Estimates for ideal, clean interfaces

Calculations on hexagonal NbGe2(10-10) with a cubic TbZn(100) overlayer with surrogate r2SCAN+rVV10 yield a separation work of 3.2 J/m^2.
With surrogate r2SCAN+rVV10, we obtain for tetragonal CoPt(100) with a trigonal Ag2F(01-11) overlayer a separation work of 2.2 J/m^2.
Calculations on rhombohedral Bi(01-12) with a hexagonal Ti2GaC(10-10) overlayer with surrogate r2SCAN+rVV10 yield a separation work of 1.4 J/m^2.
Calculations on orthorhombic Ag5SbS4(110) with a hexagonal YGa2(0001) overlayer with surrogate r2SCAN+rVV10 (remark: this method failed a lab check: work of separation) yield a separation work of 2.5 J/m^2.
Calculations on cubic Y2O3(110) with a cubic LaMg3(110) overlayer with surrogate r2SCAN+rVV10 (remark: this method failed a lab check: work of separation) yield a separation work of 1.3 J/m^2.
With surrogate r2SCAN+rVV10, we obtain for rhombohedral Sr2NBr(0001) with a cubic Ir(111) overlayer (remark: this method failed a lab check: work of separation) a separation work of 0.4 J/m^2.
With surrogate r2SCAN+rVV10, we obtain for Fm-3m Al(110) on Pnnm RuSb2(010) (remark: this method failed a lab check: work of separation) a separation work of 1.7 J/m^2.
Calculations on monoclinic Nb6C5(11-1) with a cubic YAg(110) overlayer with surrogate r2SCAN+rVV10 yield a separation work of 3.4 J/m^2.